Machine-learning estimates, not calculations

3C-SiC, Cl_i defect next to Zn at a site normally held by Si; ML-predicted HSE06; binding energy (positive if they attract) (between neutral defects): 3.24 eV